Machine-learning estimates, not calculations

{"compound": "monoclinic HfO2", "space_group": "P21/c", "system": "As on Hf's site next to Ba on Hf's site", "method": "estimated HSE06 hybrid DFT", "remark": "shallow levels aren't counted", "(−3/−5) defect level below the bottom of the conduction band [eV]": 0.34}